Surrogate-model predictions for possibly hypothetical materials:

[ML-HSE06] orthorhombic Ba₃CCl₇O₃Sc(010) slab (Cmcm, no. 63), from the bulk band edges: electron affinity = 2.3 eV
[ML-HSE06] trigonal Ba₃BeO₉Ta₂(011̄2) slab (P3̄m1, no. 164), from the bulk band edges: electron affinity = 1.6 eV
[ML-HSE06] K2Y3Cd4B3O14 (P21/c), (001) surface, from the bulk band edges: electron affinity = 2.1 eV
[ML-HSE06] monoclinic CeGd₂O₇Ta(111) slab (C2/c, no. 15), from the bulk band edges: electron affinity = 2.0 eV